Surrogate-model predictions

sinoite (N2OSi2), complex of a niobium dopant on a silicon site and a sulfur dopant on an oxygen site; surrogate HSE06 (remark: shallow levels aren't counted); (3+/2+) defect level above the top of the valence band: 0.05 eV
monoclinic HfO2 (space group P21/c), Sc on Hf's site next to Si on Hf's site; surrogate HSE06 (remark: shallow levels aren't counted); (2+/+) defect level above the top of the valence band: 0.26 eV
HfZrO4 (space group Pc), N on O's site next to interstitial O, an ordered alloy; estimated HSE06 (remark: shallow levels aren't counted); (3+/2+) defect level above the top of the valence band: 1.83 eV
theta-Al2O3, complex of a potassium dopant on an aluminum site and hydrogen in an interstitial position; estimated HSE06 (remark: shallow levels aren't counted); (2+/+) defect level above the top of the valence band: 0.1 eV
anatase (O2Ti), complex of a carbon dopant on a titanium site and a fluorine dopant on an oxygen site; ML-HSE06 (remark: shallow levels aren't counted); (2+/+) defect level above the top of the valence band: 0.66 eV
C (space group Fd-3m), complex of a carbon interstitial and potassium in an interstitial position; ML-HSE06 (remark: shallow levels aren't counted); (0/−) defect level above the top of the valence band: 3.58 eV
low quartz (O2Si), complex of a silver dopant on a silicon site and nitrogen in an interstitial position; estimated HSE06 (remark: shallow levels aren't counted); (0/−) defect level above the top of the valence band: 2.44 eV
4H-SiC (space group P63mc), F on C's site next to interstitial Cr; ML-HSE06 (remark: shallow levels aren't counted); (+/0) defect level above the top of the valence band: 2.21 eV